Machine-learning estimates, not calculations

Within ML-r2SCAN+rVV10, Au(110)/Ag2O3(110) (remark: this method failed a lab check: work of separation) is found to have a W_sep of 2.2 J m⁻².
Within ML-r2SCAN+rVV10, VTc(110)/Pd16S7(110) is found to have a W_sep of 4 J m⁻².